Estimated by a model fitted to DFT

Fm-3m Pd(100) on Fm-3m VH2(110)
functional: ML-predicted r2SCAN+rVV10
work of interfacial separation: 3.6 J m-2